Estimates, from a fitted model

Columns: ML-estimated band gap [electron volts]; ML-estimated bulk modulus [GPa]
CaLi₄(LaO₃)₂ is 5.25 93
Ca₀.₉Ba₀.₁TaNO₂ is 2.39 180
CsPb₀.₄₂Sn₀.₅₈I₃ is 1.31 14.7
SrV₆S₈ is 0.08 86
Tb₆Mg(GeSe₇)₂ (P6₃) is 1.87 60
ZrPr₂S₅ is 1.68 81
Al₂GaRe₃As₃P₄ is 0.61 145
Cs₁₂FeSn₃I₁₈Cl₂ is 2.11 12.2